Surrogate-model predictions

According to surrogate HSE06, B on Si's site next to Na on C's site in 4H-SiC [P63mc] has a binding energy (positive if they attract) (B_Si(-1) + Na_C(+2) → B_Si–Na_C(+1)) of 2.86 eV.

According to ML-predicted HSE06, a pair made of an oxygen monovacancy and nickel in an interstitial position in ferroelectric orthorhombic HfO2 has a binding energy (positive if they attract) (v_O(-1) + Ni_i(-1) → v_O–Ni_i(-2)) of 1.44 eV.